Values estimated by a neural network (not first-principles results):

F-doped Cu at 400 K by ML-DFT-r2SCAN => ΔG$_{seg}$ at grain boundaries -1.01 eV
HgLiPb$_{2}$ (1 1 1) surface [Cmmm] by ML-DFT-r2SCAN => E$_{vac}$ − E$_{F}$ 3.74 eV